Crystal & Space group & Case & Method & Remark & Result \\
\hline
hexagonal Cu1 Lu1 O2 & P6$_{3}$/mmc & - & ML-DFT (r2SCAN) & without LO-TO splitting & highest optical phonon frequency at Γ 735 cm⁻¹ \\
trigonal Ir1 K1 S1 Se1 & P$\bar{3}$m1 & Ir$_{S}$ & ML-r2SCAN+rVV10 with HSE06 band edges & further charges may be stable & E(+1/0) - E$_{VBM}$ 0.22 eV \\
Ge$_{46}$Sb$_{27}$S$_{27}$ glass & - & - & ML-hybrid DFT (HSE06) & a learned potential made the glass & estimated bandgap without tail states 1.43 eV \\
K2SrNpTe4 & P21 & - & ML-r2SCAN+rVV10 & - & estimated bandgap 0.69 eV \\
Si$_{0.65}$Ta$_{0.22}$Mg$_{0.13}$O$_{1.779}$N$_{0.134}$ glass & - & - & an ML model of a learned potential & - & density (d) 3.59 g/cm3 \\
R-3m Bi2GeTe4(0001) on Pna21 BeSiN2(100) & - & - & ML-r2SCAN+rVV10 with HSE06 band edges & - & E$_{v}$(Bi$_{2}$GeTe$_{4}$) - E$_{v}$(BeSiN$_{2}$) 1.87 eV \\
rutile-type IrO$_{2}$(100)/rhombohedral CuAlO$_{2}$(01$\bar{1}$2) stack & - & - & ML-r2SCAN+rVV10 with HSE06 band edges & this method failed a lab check & n-type SBH 2.37 eV \\
orthorhombic calcium ferrite & Pbcn & neutral V$_{O}$, O-rich & ML-DFT (r2SCAN) & - & defect formation enthalpy ΔH$_{f}$ 3.97 eV \\